Properties predicted by machine learning for materials that may not exist

[ML-r2SCAN+rVV10] AsSe2 (space group P21): incompressibility = 19 GPa
[ML-r2SCAN with HSE06 band edges] ScAu on AlP(001) (remark: this method failed a lab check): electron barrier height = 0.3 eV
[ML-r2SCAN with HSE06's shift] amorphous Nb-Y-Ti-O (cation ratio Nb:Y:Ti = 49:26:25) (remark: a learned potential made the glass; this method failed a lab check): predicted Tauc gap energy ET = 4.3 eV
[ML-r2SCAN+rVV10 with HSE06 band edges] Fm-3m Au(111) on R-3 NiTiO3(0001) (remark: this method failed a lab check): electron barrier height = 2.3 eV
[ML-r2SCAN+rVV10] TiC(100) grown on SiC(110) (F-43m) (remark: this method failed a lab check): work of interfacial separation = 2.5 J m⁻²
[an ML model of a dielectric-dependent hybrid + spin-orbit coupling] β-Ga1.25Al0.75O3–β-Ga0.5Al1.5O3 heterointerface (substrate: β-In0.25Ga1.75O3(010)) (remark: this method failed a lab check): band offset CBM(β-Al1.5Ga0.5O3) − CBM(β-Al0.75Ga1.25O3) = 0.7 eV
[ML-r2SCAN] Cr3Co electrode on a-HfO2 (remark: a learned potential made the glass; this method failed a lab check): metal gate effective work function = 4.0 eV
[ML-r2SCAN] hexagonal BiRu2O7 (space group P6222, No. 180): plasma frequency ωp = 1.8 eV
[an ML model of the study of a defect (r2SCAN+rVV10, against HSE06's band edges, with one trapped carrier's self-interaction removed)] Mg6PdHf5Br36 (space group P321), Li on Mg's site (remark: further charges may be stable): ΔHf of the defect at EF = E_VBM + Eg/2 in its most favorable growth limit = 0.7 eV
[ML-r2SCAN+D3] amorphous germanium-antimony-tellurium-sulfur (20 at.% Ge, 11 at.% Sb, 4 at.% Te and 65 at.% S) (remark: a learned potential made the glass): formation energy = -0.2 eV/atom
[ML-r2SCAN] orthorhombic LaTi7FeSi5 (space group Cmcm, No. 63): modulus of rigidity (G) = 76 GPa
[ML-r2SCAN+rVV10 with HSE06 band edges] monoclinic indium monosulfide (space group C2/m, No. 12), vacancy on the sulfur sublattice (VS), growth conditions giving the lowest defect formation energy (remark: further charges may be stable): defect formation enthalpy with the Fermi energy at midgap = 1.1 eV
[ML-r2SCAN] monoclinic V4C3 (space group C2/c, No. 15): predicted electronic band gap = 0.0 eV
[ML-r2SCAN] triclinic Sr8ScV3O16 (space group P-1, No. 2): ion-clamped dielectric constant = 5.2
[ML-r2SCAN with HSE06 band edges] Cd4Si2O7F2 (space group P21/c), Si vacancy (remark: further charges may be stable): (1+/0) level relative to the valence band maximum = 1.9 eV
[ML-r2SCAN] orthorhombic Y2Zn2Al (space group Immm, No. 71): plasma frequency ωp = 3.9 eV
[ML-r2SCAN+rVV10] triclinic Sn38H20N4O2 (space group P-1, No. 2): hole mass = 0.5 m0
[ML-r2SCAN] monoclinic Zn2FeNbO6 (space group P21/c, No. 14), evaluated at temperature T = 300 K: isotopically pure κph = 3 W/m-K
[ML-r2SCAN+rVV10] trigonal GdScCCl2 (space group P3m1, No. 156): hole mass = 2.5 m0
[ML-HSE06] amorphous Ga79Ti14Si7 oxide (remark: a learned potential made the glass): predicted bandgap energy with band tails included = 4.3 eV
[ML-r2SCAN] tetragonal CoIr2Sn7 (space group I4/mmm, No. 139), (110) slab: work function φ = 4.4 eV
[ML-r2SCAN] orthorhombic Mg2Cu3Sb8Au2 (space group Ibam, No. 72), (121) slab: γ_surf = 0.4 J m⁻²
[ML-r2SCAN] triclinic Ag5UCl12 (space group P-1, No. 2), (101) slab: work function φ = 6.5 eV
[ML-r2SCAN+rVV10 with HSE06 band edges] Cr(110)/CaWO4(001) (scheelite structure): electron barrier height = 1.1 eV
[ML-r2SCAN] rhombohedral CrBe6Mo5 (space group R-3m, No. 166): predicted electronic band gap = 0.0 eV
[ML-r2SCAN+rVV10] C13H10CrO5Se (space group C2): me* = 8 m0
[ML-r2SCAN with HSE06 band edges] monoclinic LaAsS2 (space group P21/c, No. 14), yttrium substitutional on lanthanum (YLa), growth conditions giving the lowest defect formation energy (remark: further charges may be stable): defect formation enthalpy with the Fermi energy at midgap = 0.2 eV
[ML-r2SCAN+rVV10] cubic CuI(100) grown on RuAs2(101) (remark: this method failed a lab check): work of interfacial separation = 1.0 J m⁻²
[ML-HSE06] cubic In3AlP4 (space group P-43m, No. 215), (100) slab, from the bulk band edges: IP = 5.2 eV
[ML-r2SCAN+rVV10] rhombohedral Tl4Ge12S6O (space group R32, No. 155): me* = 0.4 m0
[ML-TASK] NaLiN2 (space group P21/c): predicted electronic band gap = 1.3 eV
[ML-r2SCAN+rVV10 with HSE06 band edges] phosphorene monolayer contacted by TaS2 (remark: this method failed a lab check): electron barrier height = 1.4 eV